crystal	theory	electron barrier [eV]
Pd (111) on a HfGeO4 (001) (scheelite structure) substrate	ML-r²SCAN+rVV10 with HSE06 band edges	2.34